# A fitted model's guesses for materials that may not exist (not first-principles results)

interface between NbPt2 and InGaAs2(001) by ML-r2SCAN → interface energy 1.07 J/m²
interface between PdSn and ZnO(0001) by ML-r2SCAN → interface energy 1.31 J/m²
Ni on 3C-SiC(001) by ML-r2SCAN → interface energy 1.28 J/m²
interface between TiAl3 and InGaAs2(001) by ML-r2SCAN → interface energy 0.86 J/m²
interface between ScSi and N-terminated diamond(001) by ML-r2SCAN → interface energy 1.35 J/m²
interface between CoAl and AlSb(110) by ML-r2SCAN → interface energy 1.27 J/m²
NiAs on InGaP2(001) by ML-r2SCAN → interface energy 0.77 J/m²
MoNi4 on Si(111) by ML-r2SCAN → interface energy -0.95 J/m²
Pt5Ga3 on In2AsP(110) by ML-r2SCAN → interface energy 0.48 J/m²
interface between ZrSi and ZnO(0001) by ML-r2SCAN → interface energy -2.32 J/m²
interface between CaSi and Ge(001) by ML-r2SCAN → interface energy 0.03 J/m²
interface between Ti2Ga3 and AlGaN2(000-1) by ML-r2SCAN → interface energy 0.52 J/m²
interface between ZrW2 and Si(001), with interfacial In by ML-r2SCAN → interface energy 0.31 J/m²
interface between VPd2 and BeTe(001) by ML-r2SCAN → interface energy 0.72 J/m²
interface between V2Ga5 and Ga2AsSb(110) by ML-r2SCAN → interface energy 1.02 J/m²
interface between Nb3Os and SiGe(110) by ML-r2SCAN → interface energy 0.54 J/m²
interface between Pd2Si and CdS(10-10) by ML-r2SCAN → interface energy 1.10 J/m²
ScPd on Si(001), with segregated Bi by ML-r2SCAN → interface energy 0.50 J/m²
interface between Li and ZnO(0001) by ML-r2SCAN → interface energy -6.66 J/m²
interface between Zr3Ga2 and diamond(110) by ML-r2SCAN → interface energy 3.31 J/m²
interface between NbCr2 and ZnSe(110) by ML-r2SCAN → interface energy 0.90 J/m²
Au on InAs(001) by ML-r2SCAN → interface energy 0.51 J/m²
interface between Sc5Si3 and GaN(10-10) by ML-r2SCAN → interface energy -0.20 J/m²
Co on GaP(110) by ML-r2SCAN → interface energy 1.55 J/m²